This document contains no calculations or measurements, only machine-learned estimates of what each named method would give. Some random noise has been added.

Property: work of separation; system: ζ-Fe2N-structured W2C (111) coated with RuAl (110), with N at 6.8 atoms per nm² at the boundary (remark: this method has passed no lab check, and failed one on pairs that react); ML-r2SCAN+rVV10 value: about 3.0 J m-2.
According to ML-DFT-HSE06, the Eb (neutral defects, energy cost of separating the pair) for a nearest-neighbor Zr_i–Mo_i pair in diamond cubic Si (Fd-3m) equals 1.3 eV.
For the relaxed separation energy per unit area of Sc (0001) on CrB-structured VB (111) with S at 2/3 monolayer coverage between them (remark: not checked against measurements), ML-DFT-r2SCAN yields about 3.33 J m-2.
In the ML-DFT-r2SCAN description of V (110) on Zr-terminated 211 MAX-structured Zr2SnC (0001) with 9.2 Cl atoms per square nanometre trapped beneath the film (remark: not checked against measurements), the relaxed separation work (lower of the values for leaving the impurity on the film or on the substrate) is 0.04 J m-2.
For the binding energy of the complex for neutral defects (positive means attraction) for a substitutional antimony dopant next to palladium at an interstitial site in Si, the ML-DFT-HSE06 value is 0.52 eV.
In this work, the binding energy (positive if they attract) (between neutral defects) for the complex formed by an O monovacancy and an Y-for-Ge substitution in rutile GeO$_{2}$ at the ML-DFT-HSE06 level is 3.0 eV.
According to ML-DFT-HSE06, the pairing energy (energy cost of separating the pair) for neutral defects for Ba on Ti's site next to interstitial Au in tetragonal SrTiO3 (I4/mcm) equals about 1.6 eV.
For the Cuᵢ–P_Hf complex in m-HfO₂, the binding energy (positive if they attract) (between neutral defects) at the ML-DFT-HSE06 level of theory is 2.7 eV.
Note that the ML-DFT-HSE06 binding energy E_b for neutral pair from neutral constituents (energy released on pairing) for the Ag-Cl pair (Ag_Mg–Cl_O) in MgO is 5.68 eV.
ML-DFT-HSE06 | Sb_S–Ru_i in 2H-tungsten disulfide | binding energy (positive if they attract) (between neutral defects) | 1.1 eV
ML-DFT-HSE06 Eb (neutral defects, positive means attraction) for a pair made of Hf on the Sn site and La on the Sn site in α-SnO (P4/nmm): 0.0 eV.
For the binding energy of the complex (positive means attraction) for neutral pair from neutral constituents of Mn on Ga's site next to interstitial Cu in zinc-blende GaSb (F-43m), ML-DFT-HSE06 yields about 0.9 eV.
[ML-DFT-HSE06] The pairing energy for neutral pair from neutral constituents (energy released on pairing) for a Bi substitutional on Hf adjacent to a Cr interstitial in ferroelectric orthorhombic hafnia is 1.7 eV.
For the interfacial dopant segregation energy of Be at a site normally held by Si at the a-Dy0.9Si0.1O1.55/SiGe (001) interface (remark: an idealized interface; a learned potential made the glass), ML-DFT-r2SCAN yields about -0.44 eV.
ML-DFT-HSE06 | Nb on Hf's site next to interstitial Cr in monoclinic HfO2 (P21/c) | association energy (neutral defects, positive = bound) | about 1.27 eV
ML-DFT-r2SCAN interfacial work of separation (both surfaces relaxed, impurity retained by the one that binds it more strongly) for the Ni (001)/rock salt-structured MgO (001) stack with N at a coverage of 0.54 ML between the layers (remark: not checked against measurements): 0.3 J m-2.
In ML-r2SCAN+rVV10, the work of separation associated with Au (111) in contact with rutile-structured SnO2 (101) across an interface containing 1/4 ML of C (remark: this method failed a lab check: a work of adhesion's change between two substrates) is about 0.5 J m-2.
